Machine-learning estimates, not calculations

Y on the In sublattice paired with substitutional Ga on the In site at nearest-neighbour distance in bixbyite In2O3 was studied in ML-HSE06, where its binding energy of the +1 complex equals 0.15 eV. The Fe-on-Ga substitution immediately neighbouring the C interstitial in beta-Ga2O3 (space group C2/m) was studied in ML-predicted HSE06, where its equilibrium binding energy at the conduction band's bottom equals 0.53 eV. Cl on the O sublattice as a nearest neighbour of the Na_Al substitutional defect in alpha-Al2O3 was studied in ML-estimated HSE06, where its charge-conserving binding energy for Cl_O(+1) + Na_Al(0) → Cl_O–Na_Al(+1) equals 1.4 eV. Si on N's site next to Sn on Al's site in wurtzite AlN was studied in surrogate HSE06, where its binding energy of the pair in charge state +4 equals -0.48 eV. Within surrogate HSE06, the Cl-on-As substitution paired with an extra Be atom between lattice sites at nearest-neighbour distance in zinc-blende GaAs is found to have a binding energy (positive if they attract) (Cl_As(0) + Be_i(+2) → Cl_As–Be_i(+2)) of 0.74 eV. Within ML-HSE06, Sb on Si's site next to interstitial Cr in silicon is found to have a binding energy when E_F lies at the valence band's top of -0.36 eV. The K_i defect in the first coordination shell of a single Na atom replacing Ga in wurtzite GaN was studied in surrogate HSE06, where its Fermi-level-dependent binding energy at the conduction band's bottom equals 1.34 eV. Within ML-predicted HSE06, the P_O-Si_Zn complex in wurtzite ZnO is found to have a binding energy in the neutral charge state of 2.44 eV. Cu on the Ti sublattice next to one Li atom in place of a host Ti atom in rutile TiO2 was studied in surrogate HSE06, where its binding energy (positive if they attract) (Cu_Ti(+1) + Li_Ti(-1) → Cu_Ti–Li_Ti(0)) equals 0.65 eV. Within ML-estimated HSE06, a complex of a F atom at an interstitial site and a Si interstitial in 4H-SiC (space group P63mc) is found to have a binding energy for E_F pinned at the conduction band's bottom of 0.54 eV. A complex of a Zr atom occupying a Hf site and a H interstitial in monoclinic HfO2 (space group P21/c) was studied in surrogate HSE06, where its E_B (neutral) equals 0.21 eV. The 1NN complex of Cu at a site normally held by Si with one Hf atom in place of a host Si atom in α-quartz SiO2 (space group P3221) was studied in ML-predicted HSE06, where its fixed-charge binding energy for Cu_Si(0) + Hf_Si(0) → Cu_Si–Hf_Si(0) equals 0.79 eV. Within ML-predicted HSE06, the nearest-neighbour configuration of an extra Cu atom between lattice sites and the Cu interstitial in C (space group Fd-3m) is found to have a binding energy (positive if they attract) (Fermi level at the valence band's top) of -0.83 eV. A single Fe atom replacing Ga adjacent to substitutional F on the O site in InGaZnO4 (space group P2/m) (an ordered alloy) was studied in surrogate HSE06, where its binding energy (positive if they attract) (F_O(+1) + Fe_Ga(-1) → F_O–Fe_Ga(0)) equals 0.7 eV. Interstitial Cu next to interstitial H in cubic BAs was studied in ML-predicted HSE06, where its binding energy evaluated at the conduction band's bottom equals 1.05 eV. A Ga_Hf substitution next to Se in place of one O atom in Hf0.5Zr0.5O2 in hafnia's polar orthorhombic form, with Hf and Zr in alternate (001) planes was studied in ML-estimated HSE06, where its binding energy (positive if they attract) (Ga_Hf(-1) + Se_O(+2) → Ga_Hf–Se_O(+1)) equals 1.65 eV. A complex of Na substituting for Zr and Sc at a Zr site in monoclinic ZrO2 was studied in ML-estimated HSE06, where its binding energy of the complex formed via Na_Zr(-3) + Sc_Zr(-1) → Na_Zr–Sc_Zr(-4) equals -0.46 eV. Zn on the Ge sublattice and the Zn_Ge substitutional defect on neighbouring sites in rutile GeO2 was studied in ML-HSE06, where its energy lowering upon pairing, Zn_Ge(0) + Zn_Ge(0) → Zn_Ge–Zn_Ge(0) equals 1.16 eV.